| crystal | theory | remark | result |
|---|---|---|---|
| Ta₂O₅–SiO₂–Al₂O₃ glass (35 mol% Ta₂O₅, 54 mol% SiO₂, 10.9 mol% Al₂O₃) | ML-hybrid DFT (HSE06) | a learned potential made the glass | predicted band gap E_g including band-tail states 4.88 eV |
| Ge₁₀As₁₄Sb₄₀Te₂₀Se₁₆ glass (at.%) | ML-hybrid DFT (HSE06) | a learned potential made the glass | predicted band gap excluding tail states 1.32 eV |
| SiO₂–Y₂O₃–MgO glass (60.8 mol% SiO₂, 17 mol% Y₂O₃, 22.2 mol% MgO) | ML-hybrid DFT (HSE06) | a learned potential made the glass | predicted band gap E_g including band-tail states 5.66 eV |
| Al₀.₃₇La₀.₃₆Si₀.₂₇O₀.₉₂N₀.₄₈ glass | ML-hybrid DFT (HSE06) | a learned potential made the glass | predicted band gap E_g including band-tail states 3.94 eV |
| Si₀.₇₆Al₀.₂₄O₁.₆₉N₀.₁₃ glass | ML-DFT (r2SCAN) | a learned potential made the glass | predicted band gap E_g including band-tail states 4.33 eV |
| amorphous Ga10Se5S61Te24 | ML-hybrid DFT (HSE06) | a learned potential made the glass | predicted band gap excluding tail states 1.64 eV |
| Ga₆Ge₁₁S₈₃ glass (at.%) | ML-r2SCAN+D3 | a learned potential made the glass | predicted band gap excluding tail states 2.10 eV |
| Si₀.₉₁Al₀.₀₉O₁.₀₂N₀.₆₂ glass | ML-hybrid DFT (HSE06) | a learned potential made the glass | predicted band gap E_g including band-tail states 4.69 eV |
| amorphous Mg41Si34Al25 oxide | ML-hybrid DFT (HSE06) | a learned potential made the glass | predicted band gap E_g including band-tail states 5.27 eV |
| amorphous Si71Ta29 oxynitride with 40% N | ML-hybrid DFT (HSE06) | a learned potential made the glass | predicted band gap E_g including band-tail states 3.23 eV |
| amorphous Al56Si38Y6 oxynitride with 32% N | ML-hybrid DFT (HSE06) | a learned potential made the glass | predicted band gap E_g including band-tail states 4.33 eV |
| amorphous Sb76Mg20Ti4 oxynitride with 9% N | ML-hybrid DFT (HSE06) | a learned potential made the glass | predicted band gap E_g including band-tail states 3.14 eV |